# Surrogate-model predictions (not calculations)

Formula, Symmetry, Theory, Remark, Predicted band gap [eV]
Cs5Pt2H2S4O12ICl4, "Cm, No. 8", ML-GW (G₀W₀@r²SCAN), -, 4.18
Sr3BiP, "I-42m, No. 121", ML-HSE06 with spin-orbit coupling, -, 0.88
MgBeB2O5, "P2, No. 3", ML-GW (G₀W₀@r²SCAN), -, 9.27
Sr2SiO4, P-3c1, ML-DFT-HSE06, -, 5.52
SrV2F7, "Cm, No. 8", ML-DFT-HSE06, -, 0.62
DyMoO4Br, P-1, ML-DFT-HSE06, 4f levels left out, 2.88
ThV2O7, "Pa-3, No. 205", ML-DFT-HSE06, -, 4.60
CsRbSiTe3, "P21/c, No. 14", ML-DFT-HSE06, -, 2.10